Rough figures, taken from calculations and perturbed at random

When Si$_{\mathrm{Ge}}$-F$_{\mathrm{O}}$ in rutile GeO$_2$ is calculated with approximate HSE06, the association energy (neutral defects, energy released on pairing) is 0.35 eV. We ran approximate HSE06 on Ba on Hf's site next to Sn on Hf's site in monoclinic HfO2 [P21/c] (remark: the host may rearrange around Ba_Hf–Sn_Hf(+1); a lower state of Ba_Hf–Sn_Hf(+1) may be missing; the host may rearrange around Ba_Hf(+1); a lower state of Ba_Hf(+1) may be missing) and found that its association energy ((Ba$_{\mathrm{Hf}}$–Sn$_{\mathrm{Hf}}$)$^{•}$ from Ba$_{\mathrm{Hf}}^{•}$ + Sn$_{\mathrm{Hf}}^{×}$, energy released on pairing) is 0.78 eV. When F$_{\mathrm{O}}$-B$_{\mathrm{Si}}$ in hafnon (HfSiO$_4$) is calculated with approximate HSE06, the charge-state transition level (0/2−) under the CBM is 0.6 eV. We ran approximate r2SCAN on interstitial Br (Br$_{\mathrm{i}}$) diffusion in AlN (q=+1) (remark: In r2SCAN another form that isn't compact lies up to 0.2 eV below the one that the barrier counts from) and found that its migration barrier in all three dimensions is 1.49 eV. We ran approximate r2SCAN on interstitial H (H$_{\mathrm{i}}$) diffusion in bixbyite In$_2$O$_3$ (q=+1) and found that its migration barrier in all three dimensions is 0.84 eV. We ran approximate HSE06 on Be on Ga's site next to a vacancy of Ga in zinc-blende GaAs [F-43m] (remark: Be_Ga–v_Ga can rearrange into a lower defect; v_Ga can rearrange into a lower defect) and found that its association energy ((Be$_{\mathrm{Ga}}$–V$_{\mathrm{Ga}}$)′′ from Be$_{\mathrm{Ga}}$′ + V$_{\mathrm{Ga}}$′, energy released on pairing) is 0.21 eV. When O$_{\mathrm{i}}$-F$_{\mathrm{O}}$ in hexagonal La$_2$O$_3$ [P$\bar{3}$m1] is calculated with approximate HSE06 (remark: F_O–O_i(-1) has rearranged away from the named sites; the host may rearrange around F_O–O_i(-3)), the charge-state transition level (1−/3−) referenced to the VBM is 5.07 eV. When Zr$_{\mathrm{Ga}}$-F$_{\mathrm{O}}$ in monoclinic Ga$_2$O$_3$ is calculated with approximate HSE06 (remark: F_O–Zr_Ga(0) has rearranged away from the named sites; at or just beyond a band edge in HSE06), the charge-state transition level (2+/0) referenced to the VBM is 4.17 eV. When Ga on Al's site next to Si on Al's site in α-Al2O3 [R-3c] is calculated with approximate HSE06 (remark: some electrons of Ga_Al–Si_Al(-3) may be the host's own; some electrons of Ga_Al(-2) may be the host's own), the association energy ((Ga$_{\mathrm{Al}}$–Si$_{\mathrm{Al}}$)′′′ from Ga$_{\mathrm{Al}}$′′ + Si$_{\mathrm{Al}}$′, energy released on pairing) is 0.39 eV. When Sc$_{\mathrm{Ga}}$-B$_{\mathrm{Ga}}$ in GaN is calculated with approximate HSE06, the association energy (neutral defects, energy released on pairing) is 0.32 eV. We ran approximate HSE06 on V$_{\mathrm{In}}$-Sn$_{\mathrm{In}}$ in CuAu-type InGaAs$_2$ (ordered arrangement of the alloy atoms) (remark: Sn_In–v_In can rearrange into a lower defect) and found that its charge-state transition level (1−/2−) referenced to the VBM is 0.55 eV. When As migration by the vacancy mechanism in Si2N2O [Cmc21] (orthorhombic, on N's site, paired with a vacancy of N, charge +1) is calculated with approximate r2SCAN (remark: The program warned of excitonic_instability at the lowest form or on the highest hop, so an electronic state may not be the lowest; At the highest saddle the closed shell isn't the lowest electronic state), the migration barrier along [0 0 1] is 4.86 eV. When interstitial Ag (Ag$_{\mathrm{i}}$) diffusion in 3C-SiC (q=+1) is calculated with approximate r2SCAN, the migration barrier in all three dimensions is 1.32 eV. When interstitial Fe (Fe$_{\mathrm{i}}$) diffusion in ZnTe (q=0, unpaired electrons: 2) is calculated with approximate r2SCAN (remark: The search reached its limit of time before it had tried every likely hop, so a lower path is likelier than usual; By HSE06's final energies the form with 4 unpaired electrons is 0.06 eV lower, but its own barrier failed a test), the migration barrier in all three dimensions is 0.09 eV. We ran approximate r2SCAN on Si-vacancy-assisted migration of Si-site Al in Si (q=-1) (remark: In r2SCAN, at the lowest form, the triplet lies only +0.06 eV from the closed shell before it relaxes, and it has a path only in the smaller cell) and found that its migration barrier in all three dimensions is 0.84 eV. We ran approximate HSE06 on Ga$_{\mathrm{Si}}$-C$_{\mathrm{O}}$ in quartz (SiO$_2$) [P3$_2$21] (remark: C_O–Ga_Si can rearrange into a lower defect) and found that its association energy ((C$_{\mathrm{O}}$–Ga$_{\mathrm{Si}}$)′ from C$_{\mathrm{O}}^{×}$ + Ga$_{\mathrm{Si}}$′, energy released on pairing) is -0.11 eV. When F$_{\mathrm{i}}$-Sn$_{\mathrm{Ga}}$ in InGaZnO$_4$ [P2/m] (ordered arrangement of the alloy atoms) is calculated with approximate HSE06 (remark: F_i can rearrange into a lower defect), the association energy ((Sn$_{\mathrm{Ga}}$–F$_{\mathrm{i}}$)$^{•}$ from Sn$_{\mathrm{Ga}}^{•}$ + F$_{\mathrm{i}}^{×}$, energy released on pairing) is 0.26 eV. When Sc$_{\mathrm{Hf}}$-N$_{\mathrm{O}}$ in HfZrO$_4$ [Pc] (ordered arrangement of the alloy atoms) is calculated with approximate HSE06, the association energy ((N$_{\mathrm{O}}$–Sc$_{\mathrm{Hf}}$)$^{•••}$ from N$_{\mathrm{O}}^{••••}$ + Sc$_{\mathrm{Hf}}$′, energy released on pairing) is 1.71 eV. We ran approximate HSE06 on P migration by the interstitial mechanism in YF3 [Pnma] (orthorhombic, charge -1) and found that its migration barrier along [0 1 0] is 1.09 eV. When Zr$_{\mathrm{Sc}}$-Mg$_{\mathrm{Sc}}$ in cubic Sc$_2$O$_3$ is calculated with approximate HSE06, the association energy ((Mg$_{\mathrm{Sc}}$–Zr$_{\mathrm{Sc}}$)$^{×}$ from Mg$_{\mathrm{Sc}}$′ + Zr$_{\mathrm{Sc}}^{•}$, energy released on pairing) is -0.24 eV. When Y$_{\mathrm{Zr}}$-Ta$_{\mathrm{Zr}}$ in monoclinic ZrO$_2$ is calculated with approximate HSE06, the association energy (E$_F$ at the CBM, energy released on pairing) is 0.11 eV. When N$_{\mathrm{Se}}$-Li$_{\mathrm{Zn}}$ in ZnSe is calculated with approximate HSE06, the charge-state transition level (1−/2−) referenced to the VBM is 0.89 eV. We ran approximate HSE06 on C$_{\mathrm{i}}$-As$_{\mathrm{C}}$ in diamond (C) and found that its association energy (neutral defects, energy released on pairing) is 5.65 eV. We ran approximate HSE06 on H$_{\mathrm{i}}$-H$_{\mathrm{i}}$ in zincblende ZnS [F$\bar{4}$3m] and found that its association energy ((H$_{\mathrm{i}}$–H$_{\mathrm{i}}$)$^{×}$ from H$_{\mathrm{i}}$′ + H$_{\mathrm{i}}^{•}$, energy released on pairing) is 3.14 eV.